Estimated by a model fitted to DFT

With surrogate hybrid DFT (HSE06), we obtain for a P–Mo defect pair (P_N–Mo_Ga) in wurtzite gallium mononitride (P63mc) an Eb (isolated defects minus complex) for Mo_Ga⁺² + P_N⁰ ⇌ (Mo_Ga-P_N)⁺² of 0.37 eV. With surrogate hybrid DFT (HSE06), we obtain for a Te–S defect pair (Te_O–S_O) in monoclinic gallium sesquioxide an Eb (isolated defects minus complex) for S_O⁺² + Te_O⁺³ ⇌ (S_O-Te_O)⁺⁵ of -0.17 eV. With ML-DFT (r2SCAN), we obtain for migration of the Ru interstitial in monoclinic zirconium(IV) oxide (q = +3) a migration barrier of 3.21 eV. With ML-estimated hybrid DFT (HSE06), we obtain for a Li–Mo defect pair (Li_i–Mo_Hf) in m-hafnium(IV) oxide an Eb (isolated defects minus complex) for Mo_Hf⁰ + Li_i⁺¹ ⇌ (Mo_Hf-Li_i)⁺¹ of 0.13 eV. With surrogate hybrid DFT (HSE06), we obtain for a P–Nb defect pair (P_O–Nb_Sn) in rutile tin(IV) oxide an Eb (isolated defects minus complex) for neutral pair from neutral constituents of 1.35 eV. With ML-estimated hybrid DFT (HSE06), we obtain for Si on Al's site next to interstitial Cr in theta-Al2O3 (C2/m) (remark: shallow levels aren't counted) a transition level ε(+4/+3) measured from the VBM of 0.67 eV. Calculations on a Ti–Be defect pair (Ti_Zr–Be_Zr) in ordered Hf0.5Zr0.5O2 (Pc) (atomically ordered alloy) with surrogate hybrid DFT (HSE06) yield an Eb (isolated defects minus complex) for Be_Zr⁺¹ + Ti_Zr⁺¹ ⇌ (Be_Zr-Ti_Zr)⁺² of 0.4 eV. With ML-hybrid DFT (HSE06), we obtain for a Ti–Si defect pair (Ti_Al–Si_N) in wurtzite aluminium nitride an Eb (isolated defects minus complex) for Si_N⁻¹ + Ti_Al⁰ ⇌ (Si_N-Ti_Al)⁻¹ of 0.53 eV. With surrogate hybrid DFT (HSE06), we obtain for a F–Be defect pair (F_i–Be_C) in diamond (carbon) an Eb (isolated defects minus complex) for Be_C⁰ + F_i⁻¹ ⇌ (Be_C-F_i)⁻¹ of 2.65 eV. Calculations on a Se–Ag defect pair (Se_Si–Ag_Si) in c-elemental silicon with ML-estimated hybrid DFT (HSE06) yield an Eb (isolated defects minus complex) for Fermi energy at mid-gap of 1.91 eV. With ML-predicted DFT (r2SCAN), we obtain for migration of the W interstitial in bixbyite yttrium sesquioxide (q = +4) a migration barrier of 2.1 eV. With surrogate hybrid DFT (HSE06), we obtain for a Zr–I defect pair (Zr_Si–I_O) in alpha-quartz silicon(IV) oxide (P3221) (remark: shallow levels aren't counted) a transition level ε(-1/-2) measured from the VBM of 7.65 eV.